The numbers that follow are not calculations or measurements: all are machine-learned estimates of what the specified method would give. Some random noise has been added.

Estimated DFT-HSE06 association energy (neutral defects, energy released on pairing) for Al on Zn's site next to As on Zn's site in zinc-blende ZnSe (F-43m): 1.2 eV.
The pairing energy (energy cost of separating the pair) for neutral defects that estimated DFT-HSE06 assigns to the fluorine-cobalt pair (F<sub>O</sub>–Co<sub>i</sub>) in ceria (cerium dioxide) is about 0.1 eV.
What does estimated DFT-r2SCAN give for the segregation energy per atom (most stable interface position minus a position inside the semiconductor) of Te occupying one Si site at the boundary between Si(100) and a film of La (fcc) (remark: an idealized interface)? -3.4 eV.
[estimated DFT-r2SCAN] The work of separation for Sn(100) in contact with polar orthorhombic hafnia-type ZrO2(210) across an interface containing 3.4e14 N atoms per square centimetre (remark: not checked against measurements) is 0.99 J/m².
Q: What is the estimated DFT-r2SCAN relaxed work of separation (impurity left on the energetically preferred surface) for an overlayer of Cu(001) on Pd2Si(11-21) with Cl at 0.94 monolayer coverage at the buried interface (remark: not checked against measurements)? A: 1.69 J/m².
With the estimated DFT-HSE06 functional, the binding energy (positive if they attract) (between neutral defects) for copper-site sodium adjacent to a lithium interstitial in dicopper oxide (Pn-3m, cubic) works out to 1.4 eV.
The estimated DFT-r2SCAN functional places the work of separation for Rh(001) on ZnAl2O4(001) with N at an areal density of 12.3 nm^-2 between them (remark: not checked against measurements) at 0.2 J/m².
Result for the In(101)-on-rock salt-type TaN(110) interface carrying Cl at a coverage of 1.36 ML (remark: not checked against measurements), estimated DFT-r2SCAN level, work of separation (relaxed separated slabs minus the joined interface, per unit area, with the impurity on its preferred side): 1.91 J/m².
Method: estimated DFT-HSE06; property: binding energy E_b for neutral defects (energy cost of separating the pair); structure: the As(O)–Ag(i) pair in monoclinic gallium sesquioxide; value: 1.6 eV.
The binding energy (positive if they attract) (between neutral defects) for the B_Sr–Mo_Sr complex in antiferrodistortive SrTiO3, according to estimated DFT-HSE06, is 0.1 eV.
The interstitial trapping energy (energy before capture minus energy after, neutral charge states throughout) obtained with estimated DFT-HSE06 for one Ti atom in an interstitial position held at a vacancy decorated with three N on adjacent substitutional sites in diamond cubic Si (Fd-3m) is 1.48 eV.
Entry for an O–Na defect pair (O(S)–Na(i)) in 2H-moly disulfide (P63/mmc): estimated DFT-HSE06 complex binding energy (> 0 is attractive) for neutral defects = about 1.0 eV.
At the estimated DFT-r2SCAN level, the relaxed separation energy per unit area for a film of Pb(001) on RhSi(110) with H impurities at 1.2e15 cm⁻² at the interface (remark: not checked against measurements) is 0.45 J/m².
Question: For the ScSb/Ge(100) interface with Te on the Ge sublattice (remark: an idealized interface), what is the interface segregation energy (referenced to the dopant inside the semiconductor, negative if the best interface site attracts it) in estimated DFT-r2SCAN? Answer: -3.5 eV.
[estimated DFT-r2SCAN] The impurity-modified work of separation for an overlayer of Nb(110) on TiN(110) with 9.1 atoms of S per square nanometre at the buried interface (remark: not checked against measurements) is 1.7 J/m².
Estimated DFT-HSE06 predicts the pair binding energy (positive if bound) for neutral defects for the carbon-sodium pair (C_i–Na_i) in rhombohedral lanthanum aluminum oxide to be 3.03 eV.
Evaluating the neutral binding energy (referenced to the two isolated neutral defects, positive if pairing is favoured) for 1L-WSe2 containing Bi occupying one Se site and an extra Li atom on the monolayer as nearest neighbours with estimated DFT-HSE06 gives 1.3 eV.
If you need the interfacial work of separation for Hf-terminated SrHfO3(010) coated with La(111), with 0.67 ML of F at the boundary (remark: not checked against measurements), estimated DFT-r2SCAN gives 1.3 J/m².
